# Properties predicted by machine learning for materials that may not exist (not simulated directly)

When TlBiTe₂(01-12) grown on Sb₂Te₃(0001), coincidence cell 2 is calculated with ML-r²SCAN+rVV10 with HSE06 band edges, the valence offset (film less substrate) is -0.09 eV.

When InP/Al0.5Ga0.5Sb on InAs(110) is calculated with ML-HSE06 with spin–orbit coupling (remark: this method failed a lab check), the hole barrier from the first layer into the second is -0.75 eV.

We ran ML-r²SCAN+rVV10 on C₁₆H₁₁VOS [#9] and found that its mean electron effective mass is 9.7 m_e.

We ran ML-r²SCAN+rVV10 with HSE06 band edges on the ZrN(100)/orthorhombic CaSnO₃(010) interface (remark: this method failed a lab check) and found that its electron barrier is 0.11 eV.

We ran ML-r²SCAN+rVV10 on graphite/monolayer MoSSe (Se side down) and found that its unrelaxed work of separation is 0.33 J/m².

When Al(111) on SrHfO3(001) (orthorhombic perovskite structure) is calculated with ML-r²SCAN+rVV10 with HSE06 band edges, the electron barrier is 1.36 eV.

We ran ML-r²SCAN on InCu₂LaO₅ [#62] and found that its bulk modulus is 143 GPa.

We ran ML-HSE on CuFeOS [Pmm2] and found that its predicted band gap is 1.27 eV.

When TaSc₂Zr [#123] is calculated with ML-r²SCAN, the predicted band gap is 0.00 eV.

We ran ML-r²SCAN+rVV10 on SnCd₃Cl₈ [#166] and found that its hole mass is 2.31 m_e.

When Bi₂AuBa₂ [#12] is calculated with ML-r²SCAN, the shear modulus is 18.5 GPa.

When Y(0001) on an Al₂O₃(01−12) (corundum type) substrate is calculated with ML-r²SCAN+rVV10 (remark: this method failed a lab check), the work of separation is 2.00 J/m².

When amorphous In55Sn23Zn22 oxide is calculated with ML-r²SCAN (remark: a learned potential made the glass), the static dielectric constant is 15.5.

When a-Sc₀.₇Hf₀.₃O₁.₆₅ deposited on monolayer WSe₂ is calculated with ML-r²SCAN with hybrid band edges (remark: a learned potential made the glass; this method failed a lab check), the electron barrier is 1.90 eV.

When Sn₂Mn₆Na₅O₁₈ [#26] is calculated with ML-r²SCAN, the shear modulus is 68 GPa.

When SnSb₃Pt₂S₈ [#215] is calculated with ML-r²SCAN+rVV10, the formation energy is -0.30 eV/atom.